ordered In1.5Ga0.5O3 (space group R-3, No. 148)
functional: ML-r2SCAN meta-GGA
ε_elec from r2SCAN: 4.2